ML-r2SCAN+rVV10 with HSE06 band edges predicts that In2O3(100) [Ia-3] covered by CdTe(110) [F-43m] has a valence offset (film less substrate) of 2.22 eV.
ML-r2SCAN meta-GGA predicts that monoclinic CrNiBe4 (space group C2/m, #12) has a plasma frequency of 3.27 eV.
ML-DD-RSH-CAM gives a Cr atom occupying a Cu lattice site in orthorhombic CuScSe2 (space group Pnma, #62) (remark: further charges may be stable) a transition level above valence band (+1/0) of 0.89 eV.
ML-r2SCAN meta-GGA predicts that monoclinic KSrLu3Mg6S12 (space group Pm, #6) has an electronic permittivity by r2SCAN of 4.73.
ML-r2SCAN meta-GGA predicts that triclinic TmAg2In (space group P-1, #2) has a phonon-limited resistivity at 300 K of 24.9 μΩ cm.
an ML model of the study of a defect (r2SCAN+rVV10, against HSE06's band edges) predicts that interstitial Rb in monoclinic antimony tritelluride (Sb2Te3) (space group C2/m, #12) (remark: further charges may be stable) has a defect's formation energy in mid-gap, under the growth that favours it of 2.31 eV.
ML-r2SCAN+U predicts that triclinic NiMn2CrO6 (space group P1, #1) (at 300 K) has an isotopically pure lattice thermal conductivity of 13.5 W/(m K).
ML-r2SCAN meta-GGA predicts that the CrY/a-HfO2 interface, interfacial oxygen 7 nm⁻² (remark: a learned potential made the glass) has a unrelaxed work of separation of 3.40 J/m².
ML-HSE06 hybrid DFT gives a Li atom occupying a Zn lattice site in tetragonal ZnIn2SnP4 (space group I-42m, #121) (remark: further charges may be stable) a transition level above valence band (0/-1) of 0.02 eV.
ML-r2SCAN meta-GGA gives orthorhombic Fe5Cu (space group Cmmm, #65) a phonon-limited resistivity at 300 K of 9.7 μΩ cm.
ML-r2SCAN meta-GGA gives orthorhombic Sc8Ni3Bi4As2 (space group Imm2, #44) a plasma frequency of 1.44 eV.
ML-r2SCAN meta-GGA gives monoclinic Ti4Be5Si3 (space group P2/m, #10) an energy of formation of -0.53 eV/atom.
ML-HSE06 hybrid DFT gives tetragonal potassium hexachlororhenate(IV) (K2ReCl6) (space group P4/mmm, #123) a predicted band gap of 2.80 eV.
ML-r2SCAN+rVV10 with HSE06 band edges predicts that a Sm atom occupying a Zr lattice site in β-zirconium nitride bromide (remark: further charges may be stable; 4f levels left out) has a transition level above valence band (0/-1) of 0.15 eV.
ML-r2SCAN+rVV10 gives monoclinic Ba2SrBi6Au7 (space group C2/m, #12) a predicted band gap of 0.00 eV.
ML-r2SCAN meta-GGA gives Na2PbSnF6 (space group R3) a hole mass of 4.3 m_e.
ML-r2SCAN meta-GGA predicts that trigonal Sc18WMo2O36 (space group P-3, #147) (remark: without LO-TO splitting) has a top optical phonon of 820 cm-1.
ML-r2SCAN+rVV10 with HSE06 band edges predicts that MgGeAs2(001) [I-42d] covered by Pt(100) [Fm-3m] (remark: this method failed a lab check) has an electron barrier of 1.04 eV.
ML-HSE06 hybrid DFT gives trigonal K2Cd3GeRu3O18 (space group P-31c, #163) an electronic permittivity of 4.52.
ML-r2SCAN meta-GGA predicts that the tetragonal Ti4Co5Zn (100) surface (space group P4/mmm, #123) has a surface energy of 2.59 J/m2.
ML-r2SCAN+rVV10 with HSE06 band edges gives Ba2OTe(001) [P4/nmm] covered by InP(110) [F-43m] a valence offset (film less substrate) of 0.08 eV.
ML-r2SCAN meta-GGA gives a-Ta–Si–O–N (24.3 at.% Ta, 7.3 at.% Si, 54.7 at.% O and 13.7 at.% N) (remark: a learned potential made the glass) a static dielectric constant of 16.2.
ML-HSE06 hybrid DFT predicts that GeBPO5 (space group P1) has a predicted band gap of 5.34 eV.
ML-r2SCAN+rVV10 gives monoclinic K2TcBr4Cl2 (space group C2/m, #12) a mean electron mass of 3.8 m_e.
ML-r2SCAN meta-GGA gives Cu3Se2 on AlGaSb2(110) an interface energy of 0.07 J/m².
ML-HSE06 hybrid DFT predicts that Cs2Ba2H6Os (space group Im-3m) has a predicted band gap of 1.33 eV.
ML-HSE06+SOC gives the AlGaSb (Al fraction 0.25)–In0.6875Ga0.3125As0.4375Sb0.5625 heterointerface, coherently strained to (001)-oriented InAs (remark: this method failed a lab check) an electron barrier from the first layer into the second of -0.78 eV.
ML-HSE06 hybrid DFT gives orthorhombic Sr9La6Al6Tc4O35 (space group Immm, #71) a predicted band gap of 2.96 eV.
ML-HSE06 hybrid DFT gives monoclinic Mn2Pd3Ge2 (space group Cm, #8) a predicted band gap of 0.00 eV.
ML-r2SCAN meta-GGA predicts that monoclinic Mn2NiSb6 (space group C2/m, #12) has an energy of formation of -0.07 eV/atom.
ML-r2SCAN meta-GGA predicts that the a-SiO2/a-HfO2 interface with Dy–Li oxide interlayer (cation ratio 75:25) (remark: a learned potential made the glass; this method failed a lab check; the HfO2 is largely crystalline) has a threshold shift of -0.568 V.
ML-r2SCAN+rVV10 gives a-GaTe (atomic ratio Ga:Te = 33:67) (remark: a learned potential made the glass) a density of 5.38 g/cm³.